Surrogate-model predictions

Crystal	Space group	System	Functional	Result
3C-carborundum	-	boron–oxygen defect pair (B(C)–O(Si))	ML-predicted HSE06 hybrid DFT	complex binding energy (energy released on pairing) for B(C)′ + O(Si)× ⇌ (B(C)-O(Si))′ 1.54 eV
rutile tin(IV) oxide	-	indium–titanium defect pair (In(Sn)–Ti(Sn))	ML-predicted HSE06 hybrid DFT	complex binding energy (energy released on pairing) for neutral pair from neutral constituents 0.51 eV
C	Fd-3m	O on C's site next to interstitial Mn	ML-estimated HSE06 hybrid DFT	complex binding energy (energy released on pairing) for neutral pair from neutral constituents 5.4 eV
alpha-quartz germanium(IV) oxide	#152	yttrium–chlorine defect pair (Y(Ge)–Cl(i))	ML-estimated HSE06 hybrid DFT	complex binding energy (energy released on pairing) for Y(Ge)′ + Cl(i)× ⇌ (Y(Ge)-Cl(i))′ 0.95 eV